According to ML-r2SCAN+rVV10, Te6RhRu (Amm2) has an elastic constant (C66) of 27 GPa. According to ML-r2SCAN, PuFeSiHg8W (P1) has a Debye temperature of 139 K.